A fitted model's guesses for possibly hypothetical materials.

CsAu2Sn2 [P21/m], (013) surface by ML-r2SCAN+rVV10 -> work function 3.33 eV
amorphous Si45Ta38Sc17 oxide by ML-r2SCAN (remark: a learned potential made the glass) -> formation energy -3.04 eV/atom
amorphous Se39Al35Mg26 oxide by ML-r2SCAN (remark: a learned potential made the glass) -> formation energy -2.42 eV/atom
RuTe₂(111)/Pt₃Si(111̄) stack by ML-r2SCAN+rVV10 (remark: this method failed a lab check) -> work of separation 2.27 J/m²
In [Fm-3m], dilute Si solute by ML-r2SCAN -> heat of solution from its element 1.23 eV
Rb₆MnTe₄ [P6₃mc], T = 300 K by ML-r2SCAN+rVV10 -> isotopically pure lattice thermal conductivity 0.54 W/(m K)
CsRbAuH₃ [P6₃/mmc], temperature: 300 by ML-r2SCAN -> mean lattice thermal conductivity with one isotope of each element at 300 K by the Boltzmann equation in r2SCAN 0.84 W/(m K)
K₄Be₂AlH₁₆N₁₇ [P2₁/c] by ML-r2SCAN -> hole mass 10.8 m_e
V₂IrPbAu₂O₁₂ [P4/nmm], (100) surface by ML-r2SCAN -> work function 6.53 eV
ClFe₄Al [F4̄3m] by ML-r2SCAN -> shear modulus 39.6 GPa
Al₇Zn₄ [P6̄m2], (0001) surface by ML-r2SCAN -> surface energy 0.78 J/m2
Hf₃Se₂ (2L) by ML-r2SCAN+rVV10 (remark: this method failed a lab check) -> work of separation 0.502 J/m²
TaSbO5 [Cc], (010) surface by ML-r2SCAN -> ionization energy 7.52 eV
Y₂AlCrO₆ [P1] by ML-r2SCAN+U -> mean electron mass 3.2 m_e
amorphous Sr-doped SiO₂ (22 cation % Sr) by ML-HSE06 (remark: a learned potential made the glass) -> estimated gap with tail states 5.42 eV
Y0.5Bi0.5ScO3/Sr0.5Ca0.5Zr0.5Ti0.5O3 on SrTiO3(001) by an ML model of a dielectric-dependent hybrid with spin–orbit coupling (remark: this method failed a lab check) -> hole barrier from the first layer into the second 1.33 eV